{"formula": "Sr2ZrSe4", "sg": "I4/mmm", "xc": "ML-r²SCAN+rVV10", "transverse wave speed cT [km s⁻¹]": 2.3}
{"formula": "CsAgCu2S2", "sg": "C2/m", "xc": "ML-r²SCAN+rVV10 shifted to the HSE06 gap", "maximum theoretical PV efficiency for a 0.5-micrometer-thick absorber (direct absorption only) [%]": 4}